Machine-learning estimates, not calculations

{"formula": "P-3m1 HfTe2(0001) on R-3m YOF(0001)", "xc": "ML-r2SCAN+rVV10", "remark": "this method failed a lab check: work of separation", "ideal work of separation [J/m^2]": 0.38}
{"formula": "P63/mmc Be(10-11) on P21/c NdPO4(010)", "xc": "ML-r2SCAN+rVV10", "remark": "this method failed a lab check: work of separation", "ideal work of separation [J/m^2]": 0.73}
{"formula": "CoSn2(101)/As2Se3(010) stack", "xc": "ML-r2SCAN+rVV10", "remark": "this method failed a lab check: work of separation", "ideal work of separation [J/m^2]": 0.41}
{"formula": "Y4C5(100)/MgGeP2(100) stack", "xc": "ML-r2SCAN+rVV10", "remark": "this method failed a lab check: work of separation", "ideal work of separation [J/m^2]": 1.39}